Estimates, from a fitted model

Table. ML-estimated melting point T_m [K].
Nd₂SrO₄ = 2300
K₂HfCl₆ = 1000
SbBi = 690
RhPdGe = 1400
CuNa₂Zn(PO₄)₂ = 1200
MoB₄ (P4/mbm, #127) = 2400
Sr₂H₃Br = 1200
Cu0.1Sn0.9O2 = 1800